Estimated by a model fitted to DFT

formula; space group; system; functional; migration barrier [eV]
wurtzite gallium nitride; -; Zr hopping between interstitial positions, 2+ charge state; ML-r²SCAN; 1.73
rutile tin dioxide; -; Mo hopping between interstitial positions, 2+ charge state; ML-estimated r²SCAN; 1.49
TiN; Fm-3m; Cr migration by the vacancy mechanism, rock-salt, on N's site, paired with a vacancy of N; estimated r²SCAN; 3.67
C54 titanium disilicide; -; vacancy-mediated Al diffusion on the Si sublattice; ML-r²SCAN; 1.24
wurtzite beryllium oxide; -; Ti hopping between interstitial positions, neutral charge state; surrogate HSE06; 1.18
ordered crystalline IGZO; -; B hopping between interstitial positions, 1- charge state; ML-predicted r²SCAN; 1.46
3C-silicon carbide; -; vacancy-mediated Bi diffusion on the C sublattice, neutral charge state; surrogate r²SCAN; 5.58
fcc rhodium; -; He hopping between interstitial positions; surrogate r²SCAN; 0.3
rutile germanium dioxide; -; Mo hopping between interstitial positions, 2+ charge state; ML-predicted r²SCAN; 1.55
monoclinic zirconia; -; vacancy-mediated Te diffusion on the O sublattice, 2+ charge state; ML-predicted r²SCAN; 2.76
ordered ferroelectric Hf₀.₅Zr₀.₅O₂; -; Te hopping between interstitial positions, neutral charge state; ML-estimated HSE06; 1.05
bulk 2H-tungsten disulfide; -; Ge hopping between interstitial positions, neutral charge state; ML-r²SCAN; 1.13
zinc-blende cadmium telluride; -; Mn hopping between interstitial positions, 3+ charge state; ML-estimated r²SCAN; 0.73
bixbyite indium oxide; -; Pd hopping between interstitial positions, 1+ charge state; ML-estimated HSE06; 0.77
corundum alumina; -; Sb hopping between interstitial positions, 3+ charge state; estimated r²SCAN; 3.09
anatase titanium dioxide; -; In hopping between interstitial positions, 1+ charge state; ML-predicted HSE06; 0.93
zinc-blende indium phosphide; -; Zr hopping between interstitial positions, 1+ charge state; surrogate r²SCAN; 1.62
BAs; F-43m; Ru migration by the interstitial mechanism, zinc-blende, charge +1; ML-r²SCAN; 1.85
HfO2; P21/c; N migration by the interstitial mechanism, monoclinic, charge +1; ML-estimated r²SCAN; 2.33
bixbyite yttrium oxide; -; B hopping between interstitial positions, 3+ charge state; ML-estimated HSE06; 2.09
rock-salt zirconium nitride; -; vacancy-mediated Si diffusion on the N sublattice; surrogate r²SCAN; 4.18
fcc gold; -; vacancy-mediated Sb diffusion on the Au sublattice; ML-r²SCAN; 0.63
SnO; P4/nmm; Fe migration by the interstitial mechanism, tetragonal, charge +2; ML-predicted r²SCAN; 0.62
SiO2; P3221; Cu migration by the interstitial mechanism, α-quartz, charge +2; surrogate r²SCAN; 0.13